compound & symmetry & theory & vibrational free energy F$_{vib}$ at T = 1000 K [meV atom⁻¹] \\
\hline
GaPd$_5$ & P6/mmm, hexagonal & ML-r²SCAN & -440 \\
CsRb2Au3Mn2 & R-3m & ML-r²SCAN+rVV10 & -599 \\